ML estimates for possibly hypothetical materials.

ML-DFT-r2SCAN run on monoclinic ordered Ba₀.₄Sr₀.₆H₂ [C2/m, no. 12], 300 K finished: lattice thermal conductivity κ_pure of isotopically pure material = 4.2 W/(m K)
ML-DFT-r2SCAN run on hexagonal Y₇AlIn₂₁N₂₉ [P6₃, no. 173] finished: bulk modulus B_0 = 135 GPa
ML-DFT-HSE06 run on monoclinic Na₂MgSnSi₄O₁₂ [C2, no. 5], O interstitial (remark: further charges may be stable) finished: charge-state transition level (0/+) referenced to the VBM = 1.39 eV
ML-r²SCAN+rVV10 with HSE06 band edges run on monolayer Bi2Te3 on Cd(0001) (remark: this method failed a lab check) finished: barrier height Φ_Bn = -0.80 eV
ML-r²SCAN+rVV10 with HSE06 band edges run on thallium bromide (110) [Pm-3m]/lanthanum zirconate (110) [Fd-3m] stack finished: VBO (TlBr − La₂Zr₂O₇) = 1.39 eV
ML-DFT-r2SCAN run on orthorhombic lanthanum borate (LaBO₃) [Cmcm, no. 63], (110) face, from the bulk band edges finished: valence band maximum below the vacuum level = 5.91 eV
ML-DFT-r2SCAN run on amorphous Si66Al34 oxynitride with 20% N (remark: a learned potential made the glass) finished: estimated band gap including tail states = 3.88 eV
ML-DFT-r2SCAN run on rhombohedral Yb₆Zn₃Bi₂S₃O₁₄ [R3m, no. 160] (remark: without LO-TO splitting) finished: maximum zone-center phonon frequency (no LO-TO splitting) = 721 cm⁻¹
ML-HSE06 with spin–orbit coupling run on interface of InₓAl₁₋ₓAs (x = 0.5) with InₓGa₁₋ₓAs (x = 0.1875) on a (001) InP substrate (remark: this method failed a lab check) finished: VBO (In₀.₅Al₀.₅As − In₀.₁₈₇₅Ga₀.₈₁₂₅As) = -0.39 eV
ML-r²SCAN+rVV10 run on non-crystalline GeAsTeS (atomic ratio Ge:As:Te:S = 21:46:26:7) (remark: a learned potential made the glass) finished: E-modulus = 26.9 GPa
ML-DFT-r2SCAN run on orthorhombic calcium tellurate (CaTeO₄) [Pbcn, no. 60] finished: ε_inf = 3.26
ML-DFT-r2SCAN run on trigonal Y₂Pd₆Sn [P-3m1, no. 164] finished: estimated E_gap = 0.00 eV
ML-r²SCAN+rVV10 with HSE06 band edges run on monolayer PbI2 on Mg(0001) (remark: this method failed a lab check) finished: barrier height Φ_Bn = -0.28 eV
ML-r²SCAN+rVV10 run on orthorhombic BaLaAgSe₂Te [Cmcm, no. 63] finished: conduction-band effective mass = 0.78 mₑ
ML-r²SCAN with HSE06 band edges run on Ta₂Co/InAlAs₂ (001) contact (remark: this method failed a lab check) finished: barrier height Φ_Bn = 0.66 eV
an ML model of a dielectric-dependent hybrid with spin–orbit coupling run on interface of BaₓPb₁₋ₓSnO₃ (x = 0.5) with barium stannate on a (001) SrTiO₃ substrate (remark: this method failed a lab check) finished: VBO (Ba₀.₅Pb₀.₅SnO₃ − BaSnO₃) = 0.80 eV
ML-DFT-r2SCAN run on rhombohedral NaTl(GaH₄)₂ [R-3m, no. 166] finished: m_h* = 1.06 mₑ
ML-r²SCAN+rVV10 run on 1L platinum ditelluride in contact with tantalum carbide (100) finished: rigid work of separation = 0.96 J/m^2
ML-DFT-HSE06 run on rhombohedral KLaLuClO₅ [R-3m, no. 166] finished: ε_inf = 3.16
ML-r²SCAN+rVV10 run on VRh₃ (110) [Pm-3m]/Y₆WO₁₂ (01-12) [R-3] (remark: this method failed a lab check) finished: ideal work of separation (W_sep) = 2.10 J/m^2
ML-r²SCAN+rVV10 with HSE06 band edges run on palladium (111)/Hf-terminated strontium hafnate (010) interface finished: barrier height Φ_Bn = 3.21 eV
ML-RPBE run on (110)-oriented cubic MgPt₂Ge surface [Fm-3m, no. 225] finished: E_ad of S using RPBE = -0.95 eV
ML-r²SCAN with HSE06 band edges run on chromium monoboride/aluminum nitride (0001) contact (remark: this method failed a lab check) finished: barrier height Φ_Bn = 2.72 eV
ML-DFT-r2SCAN run on non-crystalline SiBP (atomic ratio Si:B:P = 67:6:27) (remark: a learned potential made the glass) finished: ρ = 3.41 g cm⁻³